Learned estimates of DFT results

amorphous Ti0.4Ba0.33Ta0.13Al0.14Ox by ML-r²SCAN (remark: a learned potential made the glass) -> DC dielectric constant 15.9
amorphous Si-Al-La-O-N (cation ratio Si:Al:La = 79:13:8, N/(N+O) = 0.06) by ML-r2SCAN with HSE06's shift (remark: a learned potential made the glass; this method failed a lab check) -> estimated Tauc optical gap 6.30 eV
NaInO2 [P63/mmc], interstitial Cu atom by ML-DD-RSH-CAM (remark: further charges may be stable) -> (+1/0) charge transition level above the VBM 4.88 eV
V3Sn2 [P321] by ML-r²SCAN -> estimated E_g 0.00 eV
P63/mmc Nb2GaC(0001) on Fm-3m YN(100) by ML-r2SCAN+rVV10 with HSE06 band edges (remark: this method failed a lab check) -> Schottky barrier Φ_n -0.23 eV
BaSi2Sn2O7 [I4/mmm] by ML-r²SCAN -> estimated E_g 2.40 eV
AlZn5Co3Si5Rh [I41/amd] by ML-r²SCAN -> G 70 GPa
Tl3TeCl7 [Cm] by ML-HSE06 -> estimated E_g 3.11 eV
Ba2HfO4 [I4/mmm], Y atom occupying a Hf lattice site by ML-HSE06 (remark: further charges may be stable) -> (+1/0) charge transition level above the VBM 0.40 eV
Mn3NiF8 (0001) [R-3] by ML-r²SCAN -> ionisation energy 5.98 eV
Mn2SiF8 [C2/m], (11-2) surface, from the bulk band edges by ML-r2SCAN+U -> ionisation energy 7.49 eV
Zr3GeO8(001) with an AlN(10-10) overlayer by ML-r2SCAN+rVV10 (remark: this method failed a lab check) -> work of separation per unit area 2.28 J m-2
Cu(001) on top of Ti2N(101) by ML-r2SCAN+rVV10 (remark: this method failed a lab check) -> interface separation energy 2.94 J m-2
RbLi(NO3)2 [P212121], Rb antisite on the Li site by ML-HSE06 (remark: further charges may be stable) -> (+1/0) charge transition level above the VBM 1.07 eV
In0.1875Ga0.8125As0.5625P0.4375/Al0.1875Ga0.8125Sb on AlAs0.6875Sb0.3125(001) by ML-HSE06 + SOC (remark: this method failed a lab check) -> barrier height for electrons going from In0.1875Ga0.8125As0.5625P0.4375 to Al0.1875Ga0.8125Sb 0.48 eV
TiAl(101) on HfSiO4(101) (zircon structure) by ML-r2SCAN+rVV10 (remark: this method failed a lab check) -> interface separation energy 1.59 J m-2
SrPtAl [Pnma] by ML-r²SCAN -> estimated E_g 0.00 eV
Ga4GeBi2S12N2 [P3m1] by ML-r²SCAN -> static dielectric constant ε_0 17.1
Rb2NiO2 [I4/mmm] by ML-r2SCAN+U and HSE06 -> static dielectric constant ε_0 6.38
NaHgPO4 (021) [Cmcm], from the bulk band edges by ML-r²SCAN -> ionisation energy 6.37 eV
Lu2PdO4 [Cmce] by ML-r²SCAN (remark: without LO-TO splitting) -> top zone-centre optical mode 647 cm^-1
Fe2CuAu5 (113) [P4/mmm] by ML-RPBE -> RPBE adsorption energy of H -0.03 eV
Sr9Co4IrPd3O18 [C2/c], (11-1) surface, from the bulk band edges by ML-r2SCAN+U -> ionisation energy 3.26 eV
C9H7BrN2O4 [P21], Mo atom occupying a Br lattice site by ML-HSE06 (remark: further charges may be stable) -> (0/-1) charge transition level above the VBM 2.74 eV